Surrogate-model predictions for materials that may not exist (not simulated directly):

Ca6AlFe3Co2O15 (#2) | ML-r²SCAN+U | valence-band hole effective mass 1.57 m_0
Mg2In12Ga3Sb15P4 (#5) | ML-HSE06 with spin-orbit coupling where it matters, averaged at 300 K, over all directions | direction-averaged hole mass from HSE06 0.40 m_0
CoAsTe (#61) | ML-r2SCAN meta-GGA | valence-band hole effective mass 0.44 m_0
Na2Ag2P2O7 (#189) | ML-r2SCAN meta-GGA | valence-band hole effective mass 3.07 m_0
C13H9N2O3ReSe (#2) | ML-r²SCAN+rVV10 | valence-band hole effective mass 11.7 m_0
monoclinic Ba2BiTaO6 | ML-r2SCAN meta-GGA | valence-band hole effective mass 0.48 m_0
MnCoSi3 (#60) | ML-r2SCAN meta-GGA | valence-band hole effective mass 1.04 m_0
Cs6Na9Al5P2O20 (#44) | ML-r2SCAN meta-GGA | valence-band hole effective mass 10.2 m_0
FrCa8TlSb6 (#176) | ML-r²SCAN+rVV10 | valence-band hole effective mass 0.82 m_0
BaRaSr4Sb4 (#96) | ML-r²SCAN+rVV10 | valence-band hole effective mass 0.93 m_0
Na4Mg2Zr2CdBr18 (#146) | ML-r²SCAN+rVV10 | valence-band hole effective mass 5.6 m_0
Na3Co3HfO8 (#166) | ML-r2SCAN meta-GGA | valence-band hole effective mass 6.3 m_0
Ni5(SeO3)4Br2 (#2) | ML-r²SCAN+U | valence-band hole effective mass 6.8 m_0
La2Lu6Se9S3 (C2) | ML-r2SCAN meta-GGA | valence-band hole effective mass 0.71 m_0
Fr4O3H5 (#8) | ML-r²SCAN+U | valence-band hole effective mass 5.0 m_0
CdFe2GeO6 (#146) | ML-r²SCAN+U | valence-band hole effective mass 3.18 m_0